Estimates from a network trained on simulations for possibly hypothetical materials.

Calculations on InGa$_{2}$F$_{9}$ (P321) with ML-r²SCAN yield a conduction-band polaron mass of 1.21 m₀.
With ML-HSE, we obtain for YSrF5 (C2/c) a refractive index anisotropy (Δn) of 0.026.